# ML estimates for real and hypothetical materials (not first-principles results)

Q: What does ML-r2SCAN+rVV10 with HSE06 band edges give for Fm-3m SnTe(100) on Fddd RuGa2(010)?
A: The valence offset (film less substrate) is -0.16 eV.

Task: estimate the ML-r2SCAN meta-GGA result for Ca4TcN5(110) surface (space group I4, tetragonal).
Answer: ionization energy 3.12 eV

Task: estimate the ML-r2SCAN+rVV10 result for La2Rh(130) surface (space group Cmcm, orthorhombic).
Answer: work function 2.81 eV

Q: What does ML-r2SCAN meta-GGA give for the (10-17) surface of In2Zr5N3 (space group R-3m)?
A: The surface energy is 1.61 J/m2.

Task: estimate the ML-r2SCAN+rVV10 result for GaTe4Sb (space group P63mc, hexagonal).
Answer: shear modulus 10.9 GPa

Task: estimate the ML-r2SCAN meta-GGA result for Ga5Ge4(010) surface (space group Pnma, orthorhombic).
Answer: work function 4.68 eV

Task: estimate the ML-r2SCAN with HSE06 band edges result for Ba vacancy in BaTb2Se4 (space group Pnma) (remark: further charges may be stable; 4f levels left out).
Answer: transition level above valence band (0/-1) 0.26 eV

Q: What does ML-HSE06 hybrid DFT give for N substituting for Te in ordered Mg0.75Zn0.25Te (space group P-43m, cubic) (remark: further charges may be stable)?
A: The transition level above valence band (+1/0) is 0.25 eV.